{"formula": "KC3O3", "sg": "No. 70", "xc": "ML-r²SCAN", "εs": 6.2}
{"formula": "LaMg3CaNa3F14", "sg": "No. 2", "xc": "ML-r²SCAN", "εs": 10}